Pd6PtAg (Fm-3m) by ML-r²SCAN => shear modulus μ 54 GPa
Mo5Se4S6 (P-3) by ML-HSE06 => estimated Eg 1.10 eV
Ti3Sb on SiGe(110) by ML-r²SCAN => interfacial energy σ 0.05 J m⁻²
NbS2–monolayer PtTe2 interface by ML-r2SCAN+rVV10 with HSE06 band edges (remark: this method failed a lab check) => n-type barrier height 1.03 eV